Within ML-r2SCAN+rVV10, Sn2In2Ti3Sc3Se4 [R-3m, rhombohedral] is found to have a predicted E_gap of 0.00 eV.